Neural-network predictions (not first-principles results):

crystal & symmetry & theory & maximum polar LO phonon wavenumber [cm⁻¹] \\
\hline
rhombohedral CoF$_6$Ru & R$\bar{3}$, No. 148 & ML-r2SCAN+U and HSE06 & 673 \\
monoclinic GdO$_{24}$Y$_{15}$ & C2, No. 5 & ML-r2SCAN and HSE06 & 626 \\
orthorhombic S$_4$Tl$_2$Zn$_3$ & Ibam, No. 72 & ML-r2SCAN+rVV10 and r2SCAN & 336 \\
monoclinic Ag$_4$ClGa$_3$O$_{12}$Si$_3$ & P2$_1$/c, No. 14 & ML-r2SCAN meta-GGA & 1089 \\
tetragonal Al$_4$Cs$_2$Se$_{10}$SnSr & P4/mmm, No. 123 & ML-r2SCAN and r2SCAN+rVV10 & 438 \\
monoclinic CoCr$_2$O$_{12}$Sr$_6$ & C2/m, No. 12 & ML-r2SCAN+U and PBEsol+U & 742 \\
Sr2TeF2 & I4/mmm & ML-r2SCAN+rVV10 and r2SCAN & 367 \\
monoclinic Al$_2$O$_4$Sn & Cm, No. 8 & ML-r2SCAN meta-GGA & 966 \\
monoclinic CeNaO$_2$ & P2$_1$/c, No. 14 & ML-r2SCAN+U and HSE06 & 549 \\
monoclinic C$_6$H$_{12}$N$_2$O$_5$S & C2/m, No. 12 & ML-r2SCAN+rVV10 and r2SCAN & 3507 \\
RbYCdSe$_3$ & Cmcm & ML-r2SCAN+rVV10 and r2SCAN & 231 \\
hexagonal cesium magnesium trichloride & P6$_3$/mmc, No. 194 & ML-r2SCAN and r2SCAN+rVV10 & 366 \\
tetragonal AlO$_6$SbSn & P4$_2$nm, No. 102 & ML-r2SCAN+U and HSE06 & 820 \\
monoclinic C$_{10}$H$_{10}$K$_2$O$_8$S$_2$ & P2$_1$/c, No. 14 & ML-r2SCAN meta-GGA & 3418 \\
cubic germanium(IV) sulfide & Pa$\bar{3}$, No. 205 & ML-r2SCAN meta-GGA & 368 \\
BaScF5 & P21/c & ML-r2SCAN+U and HSE06 & 591 \\
GaMoO4F & P21/c & ML-r2SCAN meta-GGA & 1014 \\
tetragonal Ba$_4$Se$_{10}$Zr$_3$ & I4/mmm, No. 139 & ML-r2SCAN and r2SCAN+rVV10 & 305 \\
orthorhombic B$_4$S$_7$Sn & Pmn2$_1$, No. 31 & ML-r2SCAN meta-GGA & 771 \\
orthorhombic CaLiO$_4$V & Cmcm, No. 63 & ML-r2SCAN meta-GGA & 969 \\
cubic lithium zinc arsenide & F$\bar{4}$3m, No. 216 & ML-r2SCAN meta-GGA & 377 \\
monoclinic CaScSe$_4$Y & P2/m, No. 10 & ML-r2SCAN+rVV10 and r2SCAN & 293 \\
monoclinic Cs$_2$SnTe$_3$ & C2/m, No. 12 & ML-r2SCAN+rVV10 and r2SCAN & 213 \\
monoclinic GeO$_5$SrZr & C2/c, No. 15 & ML-r2SCAN meta-GGA & 820 \\
monoclinic O$_4$PuSi & P2$_1$/c, No. 14 & ML-r2SCAN and HSE06 & 1072 \\
La3In2Ag3F16 & I4cm & ML-r2SCAN meta-GGA & 486 \\
monoclinic CaGa$_2$O$_7$Sb$_2$ & C2, No. 5 & ML-r2SCAN and r2SCAN+rVV10 & 860 \\
SrRu2O5 & Pmmn & ML-r2SCAN meta-GGA & 742 \\
La2YInS6 & P21/c & ML-r2SCAN meta-GGA & 346 \\
triclinic Ca$_3$O$_{35}$Rh$_2$V$_{14}$ & P$\bar{1}$, No. 2 & ML-PBEsol+U & 927 \\
monoclinic O$_6$Si$_2$Zr & C2/c, No. 15 & ML-r2SCAN meta-GGA & 1185 \\
rhombohedral ordered TmAgSn$_{0.5}$Ge$_{0.5}$Te$_3$ & R32, No. 155 & ML-r2SCAN and r2SCAN+rVV10 & 169 \\